# Output of a DFT surrogate for known or invented materials (not calculations)

[ML-r2SCAN+rVV10 with HSE06 band edges] titanium carbide (100) on a germanium nitride (10-10) substrate (remark: this method failed a lab check): n-type barrier height = 2.05 eV
[ML-r2SCAN+rVV10 with HSE06 band edges] iron (100) on a silver sulfate (011) substrate (remark: this method failed a lab check): n-type barrier height = 0.83 eV